Surrogate-model predictions

θ-Al2O3, Li_Al-Si_Al pair; ML-estimated HSE06 (remark: shallow levels aren't counted); (+1/0) level measured from the valence band maximum 0.65 eV
4H-SiC (P63mc), K occupying one C site immediately neighbouring one N atom in an interstitial position; surrogate HSE06 (remark: shallow levels aren't counted); +2/+1 level relative to the VBM 1.04 eV
diamond cubic Si (Fd-3m), nearest-neighbour pair of the Cr_i defect and one H atom in an interstitial position; ML-predicted HSE06 (remark: shallow levels aren't counted); ε(+1/0) above the valence band maximum 0.24 eV
hafnon (HfSiO4), complex of C replacing an O atom and a vacancy on the Si site; ML-HSE06 (remark: shallow levels aren't counted); location of ε(+2/0) above the valence band edge 3.37 eV
bulk hexagonal BN, nearest-neighbour pair of an interstitial Li atom and Re occupying one B site; estimated HSE06 (remark: shallow levels aren't counted); ε(+3/+2) referenced to the valence band edge 1.09 eV
Hf0.5Zr0.5O2 in hafnia's polar orthorhombic form, with Hf and Zr in alternate (001) planes, substitutional Y on the Hf site paired with Cu at an interstitial site at nearest-neighbour distance; estimated HSE06 (remark: shallow levels aren't counted); transition level above valence band (+2/+1) 0.67 eV
bulk 2H-MoS2, nearest-neighbour pair of the Sb_Mo substitutional defect and a vacancy on the Mo sublattice; surrogate HSE06 (remark: shallow levels aren't counted); ε(-2/-3) referenced to the valence band edge 1.2 eV
zinc-blende GaAs (F-43m), Ti on Ga's site next to interstitial C; ML-estimated HSE06 (remark: shallow levels aren't counted); +1/0 ionization level above the VBM 0.53 eV
B3 AlAs, K on Al's site next to interstitial F; ML-estimated HSE06 (remark: shallow levels aren't counted); -1/-2 level, VBM-referenced 1.39 eV
wurtzite GaN, Na substituting for Ga with Ge occupying one Ga site as its nearest neighbour; ML-HSE06 (remark: shallow levels aren't counted); +1/0 level relative to the VBM 0.24 eV
monoclinic HfO2, complex of phosphorus on the hafnium site and a Cr_i interstitial; estimated HSE06 (remark: shallow levels aren't counted); +5/+4 thermodynamic level (from VBM) 1.06 eV
zinc-blende ZnS (F-43m), Y_Zn-K_i complex; ML-HSE06 (remark: shallow levels aren't counted); +2/0 level, VBM-referenced 2.64 eV
α-quartz SiO2, single O vacancy with a single P atom replacing O as its nearest neighbour; surrogate HSE06 (remark: shallow levels aren't counted); 0/-1 thermodynamic level (from VBM) 4.49 eV
diamond, first-neighbour pair formed by interstitial C and Se occupying one C site; ML-estimated HSE06 (remark: shallow levels aren't counted); ε(+1/0) above the valence band maximum 1.45 eV
β-Ga2O3, interstitial N with Te on the O sublattice as its nearest neighbour; surrogate HSE06 (remark: shallow levels aren't counted); +5/+3 thermodynamic level (from VBM) 0.64 eV
α-SnO (P4/nmm), complex of a N_O substitution and a Te_O substitution; ML-HSE06 (remark: shallow levels aren't counted); +1/0 thermodynamic level (from VBM) 0.17 eV
monoclinic ZrO2 (P21/c), Zr vacancy immediately neighbouring Ga occupying one Zr site; ML-predicted HSE06 (remark: shallow levels aren't counted); -3/-5 thermodynamic level (from VBM) 2.34 eV
2H-WSe2, gallium on the tungsten site neighboring interstitial vanadium; ML-estimated DFT-HSE06 (remark: shallow levels aren't counted); E(0/1-) - E_VBM 0.67 eV
β-Si3N4, one Nb atom in place of a host Si atom immediately neighbouring the K-on-Si substitution; ML-estimated HSE06 (remark: shallow levels aren't counted); transition level for -3/-4 relative to the VBM 5.54 eV
wurtzite AlN, V_N-V_N complex; surrogate HSE06 (remark: shallow levels aren't counted); transition level above valence band (+4/+3) 0.56 eV
ZnTe (F-43m), P substituting for Te paired with Li at a site normally held by Zn at nearest-neighbour distance; surrogate HSE06 (remark: shallow levels aren't counted); ε(-1/-2) referenced to the valence band edge 0.2 eV
cubic Y₂O₃, In incorporated on the Y sublattice complexed with vanadium at an interstitial site; ML-estimated HSE06 (remark: shallow levels aren't counted); (-/2-) level relative to the valence band maximum 5.43 eV
zinc-blende ZnSe, complex of a Re_Zn substitution and a Si atom occupying a Zn site; ML-HSE06 (remark: shallow levels aren't counted); thermodynamic +1/0 level above the valence band 2.19 eV
cassiterite (SnO2), Mo_Sn-Ta_Sn complex; ML-estimated HSE06 (remark: shallow levels aren't counted); location of ε(+2/+1) above the valence band edge 2.23 eV
bixbyite In2O3, nearest-neighbor pair of molybdenum at an indium site and lithium replacing an indium atom; ML-HSE06 (remark: shallow levels aren't counted); thermodynamic charge transition level (+2/+1) from the valence band 0.29 eV
anatase (TiO2), Fe_Ti-Ga_Ti complex; ML-estimated HSE06 (remark: shallow levels aren't counted); transition level above valence band (-1/-2) 1.56 eV
germanium, Ag on Ge's site next to As on Ge's site; ML-estimated HSE06 (remark: shallow levels aren't counted); position of the 0/-1 level above the VBM 0.34 eV
sinoite (Si2N2O), I on N's site next to Y on Si's site; estimated HSE06 (remark: shallow levels aren't counted); +2/+1 charge-state transition energy above the VBM 0.38 eV
zinc-blende InP, B on the In site next to a V_In vacancy; ML-predicted HSE06 (remark: shallow levels aren't counted); -1/-2 level, VBM-referenced 0.7 eV
SiGe, ordered as zinc blende (the real alloy is random), Pd substituting for Ge beside Ga in place of one Si atom; ML-HSE06 (remark: shallow levels aren't counted); transition level above valence band (-1/-2) 1 eV
argutite (GeO2), Ca on Ge's site next to Te on O's site; ML-estimated HSE06 (remark: shallow levels aren't counted); +4/+2 ionization level above the VBM 0.78 eV
tetragonal SrTiO3, substitutional Si on the Sr site paired with the Co interstitial at nearest-neighbour distance; estimated HSE06 (remark: shallow levels aren't counted); (+1/0) level measured from the valence band maximum 3.18 eV